Estimated by a model fitted to DFT

CdSnP₂ (101) with an AgInS₂ (101) overlayer by ML-estimated r2SCAN+rVV10 -> work of separation 1 J/m²
PdSb₂ (111) with a Lu (0001) overlayer by ML-estimated r2SCAN+rVV10 -> work of separation 3.44 J/m²
V₂C (110) with a HoHg (110) overlayer by ML-estimated r2SCAN+rVV10 -> work of separation 3.3 J/m²
ZnSe (110) with a ZnIn₂Se₄ (100) overlayer by ML-estimated r2SCAN+rVV10 -> work of separation 0.34 J/m²
MgO (100) with a MgSiAs₂ (110) overlayer by ML-estimated r2SCAN+rVV10 -> work of separation 0.34 J/m²
PtO₂ (100) with a ZnSnP₂ (110) overlayer by ML-estimated r2SCAN+rVV10 -> work of separation 2.33 J/m²
Cu (111) with a Nb₂B₃ (111) overlayer by ML-estimated r2SCAN+rVV10 -> work of separation 3.1 J/m²
InGaO₃ (0001) with a SnSb₂Te₄ (0001) overlayer by ML-estimated r2SCAN+rVV10 -> work of separation 0.24 J/m²
VRh₃ (100) with a TiIr₃ (110) overlayer by ML-estimated r2SCAN+rVV10 -> work of separation 5.54 J/m²
P-3m1 SnSe2(0001) on F-43m AlAs(111)A by ML-estimated r2SCAN+rVV10 -> work of separation 1.05 J/m²
MgPdF₆ (011̄2) with a Ta₅Ge₃ (110) overlayer by ML-estimated r2SCAN+rVV10 (remark: this method failed a lab check: work of separation) -> work of separation 4.81 J/m²
AgCuS (010) with a CuGaO₂ (011̄2) overlayer by ML-estimated r2SCAN+rVV10 -> work of separation 0.43 J/m²
CuBSe₂ (101) with a TiSe (101̄0) overlayer by ML-estimated r2SCAN+rVV10 (remark: this method failed a lab check: work of separation) -> work of separation 0.51 J/m²
Ni₃S₂ (101̄1) with a Sn (110) overlayer by ML-estimated r2SCAN+rVV10 -> work of separation 1.42 J/m²
SrHfO₃ (010) with a Co₂MnSn (100) overlayer by ML-estimated r2SCAN+rVV10 (remark: this method failed a lab check: work of separation) -> work of separation 2.39 J/m²
Pd(111) on Nb-ended NbB2(0001) (aluminium diboride structure) by ML-estimated r2SCAN+rVV10 (remark: this method has passed no lab check, and failed one on pairs that react) -> work of separation 5.56 J/m²